Estimated by a model fitted to DFT

formula  theory  remark  result
W(110)–PtSi(210) interface  estimated r2SCAN+rVV10  this method has passed no lab check, and failed one on pairs that react  work of interfacial separation per unit area 3.78 J/m^2
Cd(0001) on top of Ti5Si3(10-10)  estimated r2SCAN+rVV10  -  interface separation energy 2.33 J/m^2
Pm-3m Ti3InN(100) on P6/mmm YSi2(11-20)  estimated r2SCAN+rVV10  -  interface separation energy 2.91 J/m^2
Nb2AlC(10-10) on top of BP(110)  estimated r2SCAN+rVV10  this method failed a lab check: work of separation  interface separation energy 2.19 J/m^2
Fd-3m LaNi2(111) on Pn-3m Cu2O(111)  estimated r2SCAN+rVV10  this method failed a lab check: work of separation  interface separation energy 2.43 J/m^2
KH(100) on top of LaOCl(001)  estimated r2SCAN+rVV10  -  interface separation energy 0.26 J/m^2
Nb4AlC3(0001) on top of Li3Sb(110)  estimated r2SCAN+rVV10  this method failed a lab check: work of separation  interface separation energy 2.21 J/m^2
Nb3S4(10-10) on top of Na(110)  estimated r2SCAN+rVV10  -  interface separation energy 1.19 J/m^2
Lu(0001) on top of TaN(11-20) [P-62m]  estimated r2SCAN+rVV10  -  interface separation energy 4.1 J/m^2
InSe(0001) [P6_3/mmc] on top of CaPtO3(001)  estimated r2SCAN+rVV10  -  interface separation energy 0.33 J/m^2
tetragonal YSi2(001) on top of Co2B(101)  estimated r2SCAN+rVV10  -  interface separation energy 4.25 J/m^2
Fe(110)–LiGaO2(010) interface  estimated r2SCAN+rVV10  this method failed a lab check: a work of adhesion's change between two substrates  work of interfacial separation per unit area 2.01 J/m^2
Ta2GaC(0001) on top of Ti3O(0001)  estimated r2SCAN+rVV10  -  interface separation energy 5.42 J/m^2
Nb3Sn(100) on top of NiSb(10-10)  estimated r2SCAN+rVV10  -  interface separation energy 2.71 J/m^2
HoRh(100) on top of Ti5Si4(101)  estimated r2SCAN+rVV10  -  interface separation energy 4.23 J/m^2
TiAl(101) on top of Pt3Ge(101)  estimated r2SCAN+rVV10  -  interface separation energy 4.38 J/m^2
NbIr(101) on top of HfS2(0001)  estimated r2SCAN+rVV10  this method failed a lab check: work of separation  interface separation energy 1.25 J/m^2
Fm-3m ScB12(100) on Ibam Ba2ZnBi2(010)  estimated r2SCAN+rVV10  this method failed a lab check: work of separation  interface separation energy 1.32 J/m^2
Ba2ZnAs2(010) on top of Na2HgO2(001)  estimated r2SCAN+rVV10  -  interface separation energy 0.58 J/m^2
Zr(10-11) on top of PtGe2(010)  estimated r2SCAN+rVV10  -  interface separation energy 3.24 J/m^2
TiAl(101) on TaB(101) (CrB structure)  estimated r2SCAN+rVV10  this method has passed no lab check, and failed one on pairs that react  work of interfacial separation per unit area 4 J/m^2
Rh(111) on top of YbIn(111)  estimated r2SCAN+rVV10  -  interface separation energy 3.29 J/m^2
Pm-3m YPt3(100) on Fm-3m Ni(111)  estimated r2SCAN+rVV10  -  interface separation energy 3.97 J/m^2
P63/mmc Co(0001) on P63/mmc LaSeF(0001)  estimated r2SCAN+rVV10  this method failed a lab check: work of separation  interface separation energy 0.99 J/m^2